# Properties predicted by machine learning

Task: estimate the ML-r²SCAN result for Ca₆Mn₂Al₄Zn₂Cu₁₁ in P3̄.
Answer: ρλ along the most favorable axis 15.9 ×10⁻¹⁶ Ω m²

Task: estimate the ML-r2SCAN+rVV10 result for NdAlGeSb₂ in P4̄2₁m.
Answer: ρλ along the most favorable axis 18.8 ×10⁻¹⁶ Ω m²

Task: estimate the ML-r²SCAN result for PtB5In2 in I4/mmm.
Answer: ρλ along the most favorable axis 15.2 ×10⁻¹⁶ Ω m²

Task: estimate the ML-r²SCAN result for Sc₃AgCa₃Si₂ in P2/m.
Answer: ρλ along the most favorable axis 32.0 ×10⁻¹⁶ Ω m²

Q: What does ML-r²SCAN give for Mn₃Ni₇ in C2/m?
A: The ρλ along the most favorable axis is 10.8 ×10⁻¹⁶ Ω m².

Task: estimate the ML-r²SCAN result for ScAgSn in Pbam.
Answer: ρλ along the most favorable axis 32.1 ×10⁻¹⁶ Ω m²

Task: estimate the ML-r²SCAN result for PtTiRh2Sn2 in R3m.
Answer: ρλ along the most favorable axis 18.9 ×10⁻¹⁶ Ω m²

Q: What does ML-r²SCAN give for K₅NbRu₄ in P4mm?
A: The ρλ along the most favorable axis is 25.4 ×10⁻¹⁶ Ω m².

Task: estimate the ML-r²SCAN result for Ba₂Au₄Zn₃Mg in P4̄m2.
Answer: ρλ along the most favorable axis 14.7 ×10⁻¹⁶ Ω m²

Q: What does ML-r²SCAN give for Ti₄CN₂S in P6̄m2?
A: The ρλ along the most favorable axis is 15.0 ×10⁻¹⁶ Ω m².

Task: estimate the ML-r²SCAN result for Cr₄NiPt₂ in Cmcm.
Answer: ρλ along the most favorable axis 13.6 ×10⁻¹⁶ Ω m²

Task: estimate the ML-r²SCAN result for ScZr4 in Imma.
Answer: ρλ along the most favorable axis 16.1 ×10⁻¹⁶ Ω m²